CsNaI$_2$ (Cmcm) was studied in ML-r2SCAN meta-GGA, where its heat of formation equals -1.61 eV per atom.
Within ML-r2SCAN meta-GGA, MgSc$_4$Ru$_2$Rh$_4$ (I422) is found to have a modulus of elasticity in shear of 60 GPa.
Within ML-r2SCAN meta-GGA, the a-Al$_2$O$_3$–largely disordered Ni$_3$Tl interface (remark: a learned potential made the glass; this method failed a lab check) is found to have an effective gate work function φ$_m$,eff of 4.25 eV.
Ba$_2$Pb$_3$(PO$_4$)$_3$Cl (P6$_3$/m) was studied in ML-r2SCAN meta-GGA, where its bulk modulus B$_0$ equals 58 GPa.